The (111) surface of YbTaO4 (Pnna) was studied in an ML model of the study of adsorption in HSE06 (starting from r²SCAN's structures), where its adsorption energy of OH by HSE06 equals 1.21 eV.
Within ML-DFT-r2SCAN, the (01-12) surface of Cu5Si3 (P-3) is found to have an adsorption energy of OH by r2SCAN of -0.85 eV.
Within ML-RPBE, the (100) facet of Cu₅Sn₂Ta (Pm) is found to have an adsorption energy of H by RPBE of -0.38 eV.
Within an ML model of the study of adsorption in HSE06 (starting from r²SCAN's structures), the (114) facet of CN₂NbZr₂ (I4/mmm) is found to have an adsorption energy of S by HSE06 of -1.41 eV.